- Sr2GaInSe5 (space group Cmc21), Si on In's site, in the growth that favours it most: ML-r2SCAN+rVV10 with HSE06 band edges (remark: further charges may be stable) ΔH_f (E_F = E_VBM + E_g/2) 0.7 eV
- GeTa4Te4 (space group Pbam), neutral Te vacancy, Te-rich: ML-r2SCAN+rVV10 formation energy 2.6 eV
- Sn6AsSe3S2 (space group C2/m, #12): ML-r2SCAN+rVV10 bare plasma frequency ω_pl 3.6 eV
- dizinc stannate (Zn2SnO4) (space group Imma, #74), O_i defect, in the growth limit that most favours this defect: ML-r2SCAN with HSE06 band edges (remark: further charges may be stable) ΔH_f (E_F = E_VBM + E_g/2) 3.1 eV